Machine-learning estimates, not calculations

Pm-3m TbZn(111) on P63/mmc Li3As(10-10) by ML-predicted r²SCAN+rVV10 (remark: this method failed a lab check: work of separation) → W_sep 1.39 J/m^2
CaF2(111)/Tl(0001) interface by ML-predicted r²SCAN+rVV10 (remark: this method failed a lab check: a work of adhesion's change between two substrates) → W_sep 0.34 J/m^2
monoclinic TiS3(001)/rhombohedral CdCl2(0001) stack by ML-predicted r²SCAN+rVV10 → W_sep 0.26 J/m^2
hexagonal Ho(10-10)/scheelite-type CaZnF4(001) stack by ML-predicted r²SCAN+rVV10 (remark: this method failed a lab check: work of separation) → W_sep 2.34 J/m^2
P63/mmc La(0001) on Pnma PdSi(011) by ML-predicted r²SCAN+rVV10 → W_sep 2.91 J/m^2
C49 ZrSi2(001)/trigonal Ge2Sb2Te5(0001) stack by ML-predicted r²SCAN+rVV10 (remark: this method failed a lab check: work of separation) → W_sep 0.7 J/m^2
tetragonal ScVO4(101)/cubic ZnSe(110) stack by ML-predicted r²SCAN+rVV10 → W_sep 0.42 J/m^2
rock-salt NiO(100)/cubic Mg2Sn(110) stack by ML-predicted r²SCAN+rVV10 → W_sep 0.7 J/m^2
Fm-3m TaC(100) on Pbcn Rh2S3(100) by ML-predicted r²SCAN+rVV10 (remark: this method failed a lab check: work of separation) → W_sep 1.48 J/m^2
monoclinic TaSe3(10-1)/hexagonal Hf2S(0001) stack by ML-predicted r²SCAN+rVV10 → W_sep 3.13 J/m^2
cubic ZrIr3(111)/high-temperature BaGeO3(001) stack by ML-predicted r²SCAN+rVV10 (remark: this method failed a lab check: work of separation) → W_sep 1.43 J/m^2
Pbcn Mo2C(111) on C2/c Y2GeO5(110) by ML-predicted r²SCAN+rVV10 (remark: this method failed a lab check: work of separation) → W_sep 2.14 J/m^2
cubic CaS(100)/tetragonal ZnGa2Se4(100) stack by ML-predicted r²SCAN+rVV10 → W_sep 0.26 J/m^2
tetragonal MoSi2(001)/tetragonal BaNb7O9(001) stack by ML-predicted r²SCAN+rVV10 → W_sep 1.37 J/m^2
Im-3m Ta(100) on F-43m YPtSb(100) by ML-predicted r²SCAN+rVV10 (remark: this method failed a lab check: work of separation) → W_sep 2.84 J/m^2
Al-ended V2AlC(0001)/Ca(001) interface by ML-predicted r²SCAN+rVV10 (remark: this method has passed no lab check, and failed one on pairs that react) → W_sep 1.64 J/m^2